Q: What does ML-r2SCAN give for Li2NbAl4Ag (P6_3/mmc)?
A: The electrical resistivity times electron mean free path (ρ·λ) for transport along the best axis is 18.9 ×10⁻¹⁶ Ω m².

Task: estimate the ML-r2SCAN result for Y10Pt3Sb3 (P-62m).
Answer: electrical resistivity times electron mean free path (ρ·λ) for transport along the best axis 25.7 ×10⁻¹⁶ Ω m²